Machine-learning estimates, not calculations

CdTe (F-43m), Mo migration by the interstitial mechanism, zinc-blende, charge +3 by ML-hybrid DFT (HSE06) -> migration barrier 1.25 eV
TeZn (F-43m), substitutional Ca impurity at the Zn site paired with a substitutional P impurity at the Te site by estimated hybrid DFT (HSE06) -> binding energy of the complex (Fermi level in the middle of the gap, energy cost of separating the pair) 0.25 eV
theta-Al2O3 (C2/m), H interstitial paired with a native O interstitial by ML-predicted hybrid DFT (HSE06) -> binding energy of the complex (Fermi level in the middle of the gap, energy cost of separating the pair) 1.77 eV
diamond cubic Si (Fd-3m), Be-vacancy complex by ML-predicted hybrid DFT (HSE06) (remark: shallow levels aren't counted) -> E(+1/0) - E_VBM 0.07 eV